Estimated by a model fitted to DFT

Within estimated DFT-HSE06, the beryllium–hydrogen complex (Be_Hf–H_i) in monoclinic HfO2 [P21/c] is found to have a pairing energy for Fermi level at the conduction band minimum (energy released on pairing) of 0.02 eV. Within ML-DFT-HSE06, the barium–carbon complex (Ba_Si–C_O) in alpha-quartz SiO2 is found to have a pairing energy for Ba_Si^0 + C_O^2+ -> (Ba_Si–C_O)^2+ (energy released on pairing) of 7.25 eV. The aluminum–cobalt complex (Al_Ti–Co_i) in anatase (TiO2) was studied in ML-DFT-HSE06, where its pairing energy for Al_Ti^1- + Co_i^3+ -> (Al_Ti–Co_i)^2+ (energy released on pairing) equals 0.67 eV. Ge on Hf's site next to Lu on Hf's site in HfZrO4 [Pc] (an ordered alloy) was studied in ML-DFT-HSE06, where its pairing energy for Ge_Hf^0 + Lu_Hf^1- -> (Ge_Hf–Lu_Hf)^1- (energy released on pairing) equals 0.15 eV.